Compound & Theory & Remark & Effective work function (EWF) [eV] \\
\hline
W3Zr on amorphous SiO2 & ML-DFT-r2SCAN & a learned potential made the glass; this method failed a lab check & 3.86 \\
crystalline Al$_{3}$W on top of amorphous HfO$_{2}$, interfacial oxygen 7 nm⁻² & ML-DFT-r2SCAN & a learned potential made the glass; this method failed a lab check & 3.58 \\
crystalline Mo3ZrN4 on amorphous HfSiO4 with 2 O/nm² between them & ML-DFT-r2SCAN & a learned potential made the glass; this method failed a lab check & 4.65 \\
Sr$_{3}$Au on top of amorphous SiO$_{2}$ & ML-DFT-r2SCAN & a learned potential made the glass; this method failed a lab check & 2.89 \\
crystalline WMoC$_{2}$ on top of amorphous Al$_{2}$O$_{3}$ & ML-DFT-r2SCAN & a learned potential made the glass; this method failed a lab check & 4.19 \\
crystalline Mo$_{3}$Rh on top of amorphous HfO$_{2}$, interfacial oxygen 4.5 nm⁻² & ML-DFT-r2SCAN & a learned potential made the glass; this method failed a lab check & 4.51 \\
crystalline OsRu on top of amorphous ZrO$_{2}$ & ML-DFT-r2SCAN & a learned potential made the glass; this method failed a lab check & 4.60 \\
crystalline Mo3AlN4 on amorphous HfO2 with 2 O/nm² between them & ML-DFT-r2SCAN & a learned potential made the glass; this method failed a lab check & 4.26 \\
crystalline Zr$_{3}$RuC$_{4}$ on top of amorphous Al$_{2}$O$_{3}$, interfacial oxygen 4.5 nm⁻² & ML-DFT-r2SCAN & a learned potential made the glass; this method failed a lab check & 3.84 \\
AuRu on top of amorphous Al$_{2}$O$_{3}$ & ML-DFT-r2SCAN & a learned potential made the glass; this method failed a lab check & 4.83 \\
largely disordered Tl3Mg on amorphous HfO2 & ML-DFT-r2SCAN & a learned potential made the glass; this method failed a lab check & 3.63 \\
BeSi on top of amorphous Al$_{2}$O$_{3}$ & ML-DFT-r2SCAN & a learned potential made the glass; this method failed a lab check & 3.76 \\
Re$_{3}$La on top of amorphous HfO$_{2}$ & ML-DFT-r2SCAN & a learned potential made the glass; this method failed a lab check & 3.38 \\
crystalline TaPdN2 on amorphous ZrO2 & ML-DFT-r2SCAN & a learned potential made the glass; this method failed a lab check & 4.18 \\
crystalline Ru$_{3}$WN$_{4}$ on top of amorphous HfO$_{2}$, interfacial oxygen 4.5 nm⁻² & ML-DFT-r2SCAN & a learned potential made the glass; this method failed a lab check & 5.17 \\
AlBa on amorphous Al2O3 & ML-DFT-r2SCAN & a learned potential made the glass; this method failed a lab check & 3.26 \\
Mn$_{3}$Ru on top of amorphous SiO$_{2}$ & ML-DFT-r2SCAN & a learned potential made the glass; this method failed a lab check & 4.29 \\
TaSb on top of amorphous SiO$_{2}$ & ML-DFT-r2SCAN & a learned potential made the glass; this method failed a lab check & 4.52 \\
Ag3Cr on amorphous HfSiO4 & ML-DFT-r2SCAN & a learned potential made the glass; this method failed a lab check & 4.18 \\
crystalline IrRu on top of amorphous Al$_{2}$O$_{3}$, interfacial oxygen 4.5 nm⁻² & ML-DFT-r2SCAN & a learned potential made the glass; this method failed a lab check & 5.75 \\
BaSi on top of amorphous HfO$_{2}$ & ML-DFT-r2SCAN & a learned potential made the glass; this method failed a lab check & 3.30 \\
crystalline Ta$_{3}$Ru on top of amorphous ZrO$_{2}$, interfacial oxygen 2 nm⁻² & ML-DFT-r2SCAN & a learned potential made the glass; this method failed a lab check & 3.83 \\
Ir$_{3}$Ti on top of amorphous SiO$_{2}$ & ML-DFT-r2SCAN & a learned potential made the glass; this method failed a lab check & 4.51 \\
crystalline W$_{3}$PtC$_{4}$ on top of amorphous ZrO$_{2}$ & ML-DFT-r2SCAN & a learned potential made the glass; this method failed a lab check & 4.29 \\